Estimated by a model fitted to DFT

compound  theory  remark  result
cubic Li2Te(111) with a rhombohedral Bi2Te3(0001) overlayer  ML-predicted r2SCAN+rVV10  -  work of interfacial separation 0.36 J/m^2
monoclinic NbAs2(20-1) with a hexagonal TaB2(10-12) overlayer  ML-predicted r2SCAN+rVV10  -  work of interfacial separation 2.94 J/m^2
α-Pa(110) with a cubic V3Si(111) overlayer  ML-predicted r2SCAN+rVV10  -  work of interfacial separation 3.96 J/m^2
P4132 Mo3Al2C(100) on Pm-3m LiTl(100)  ML-predicted r2SCAN+rVV10  -  work of interfacial separation 2.29 J/m^2
rhombohedral RbSmO2(10-14) with a fcc Ni(111) overlayer  ML-predicted r2SCAN+rVV10  this method failed a lab check: work of separation  work of interfacial separation 1.12 J/m^2
I4/mmm MoSi2(110) on I-42d CuGaSe2(110)  ML-predicted r2SCAN+rVV10  this method failed a lab check: work of separation  work of interfacial separation 1.29 J/m^2
orthorhombic CoGe2(111) with a cubic BaNbO3(100) overlayer  ML-predicted r2SCAN+rVV10  -  work of interfacial separation 1.38 J/m^2
Ce(111)/C54-structured TiSi2(001)  ML-predicted r2SCAN+rVV10  this method has passed no lab check, and failed one on pairs that react  work of separation (WoS) 2.75 J/m^2
hexagonal TiB2(10-12) with a B2 HoRh(110) overlayer  ML-predicted r2SCAN+rVV10  -  work of interfacial separation 3.45 J/m^2
Pm-3m Cu3Au(111) on C2/m ZnV2O6(10-1)  ML-predicted r2SCAN+rVV10  this method failed a lab check: work of separation  work of interfacial separation 0.87 J/m^2
hexagonal Hf5Si3(10-10) with an orthorhombic YSi(010) overlayer  ML-predicted r2SCAN+rVV10  -  work of interfacial separation 2.47 J/m^2
I4/mmm TiH2(112) on Pmc21 AlGaN2(100) [wurtzite (11-20)]  ML-predicted r2SCAN+rVV10  this method failed a lab check: work of separation  work of interfacial separation 2.03 J/m^2
rhombohedral BaTiF6(11-20) with a rock-salt LiI(111) overlayer  ML-predicted r2SCAN+rVV10  -  work of interfacial separation 0.39 J/m^2
trigonal Ge2Sb2Te5(0001) with a β-ThCl4(100) overlayer  ML-predicted r2SCAN+rVV10  -  work of interfacial separation 0.17 J/m^2
Cu3Au(111)/Li3PO4(010)  ML-predicted r2SCAN+rVV10  this method failed a lab check: a work of adhesion's change between two substrates  work of separation (WoS) 0.55 J/m^2
cubic TiRu(110) with a cubic ScSb(100) overlayer  ML-predicted r2SCAN+rVV10  -  work of interfacial separation 2.67 J/m^2
cubic KMgF3(110) with a cubic V3Sb(110) overlayer  ML-predicted r2SCAN+rVV10  this method failed a lab check: work of separation  work of interfacial separation 0.98 J/m^2
tetragonal Si3Ge(112) [diamond structure (110)] with an orthorhombic HfSi(110) overlayer  ML-predicted r2SCAN+rVV10  this method failed a lab check: work of separation  work of interfacial separation 2.58 J/m^2
cubic AlAs(111)A with a L21 Co2FeAl(111) overlayer  ML-predicted r2SCAN+rVV10  this method failed a lab check: work of separation  work of interfacial separation 3.09 J/m^2
monoclinic CuNbO3(110) with a hexagonal NbN(10-10) overlayer  ML-predicted r2SCAN+rVV10  this method failed a lab check: work of separation  work of interfacial separation 1.59 J/m^2
monoclinic Ta6S(001) with an orthorhombic Cr3C2(001) overlayer  ML-predicted r2SCAN+rVV10  -  work of interfacial separation 4.72 J/m^2
trigonal Ta2C(10-10) with a cubic Pd3Sn(100) overlayer  ML-predicted r2SCAN+rVV10  -  work of interfacial separation 5.05 J/m^2
tetragonal Si3Ge(112) [diamond structure (110)] with an orthorhombic HfGeTe4(010) overlayer  ML-predicted r2SCAN+rVV10  -  work of interfacial separation 0.77 J/m^2
F-43m AlSb(110) on Cmc21 Rb2S3(100)  ML-predicted r2SCAN+rVV10  -  work of interfacial separation 0.78 J/m^2
rhombohedral AlF3(0001) with a cubic LaCd(111) overlayer  ML-predicted r2SCAN+rVV10  this method failed a lab check: work of separation  work of interfacial separation 1.71 J/m^2
P6/mmm SrAg5(10-10) on I41/amd Sn(101)  ML-predicted r2SCAN+rVV10  -  work of interfacial separation 1.5 J/m^2
rhombohedral Bi(0001) with a cubic TiRu(110) overlayer  ML-predicted r2SCAN+rVV10  -  work of interfacial separation 1.89 J/m^2
hexagonal Zn(0001) with a hexagonal MoN(11-20) overlayer  ML-predicted r2SCAN+rVV10  -  work of interfacial separation 2.25 J/m^2
orthorhombic PdGe(101) with a bcc W(100) overlayer  ML-predicted r2SCAN+rVV10  -  work of interfacial separation 3.99 J/m^2
rhombohedral LiRhO2(10-14) with a tetragonal CsN3(112) overlayer  ML-predicted r2SCAN+rVV10  -  work of interfacial separation 1.19 J/m^2
cubic ZrRu(100) with a hexagonal Zn(0001) overlayer  ML-predicted r2SCAN+rVV10  -  work of interfacial separation 3.67 J/m^2
TiSi2(001) (Fddd) with a hexagonal YGa2(11-20) overlayer  ML-predicted r2SCAN+rVV10  -  work of interfacial separation 2.56 J/m^2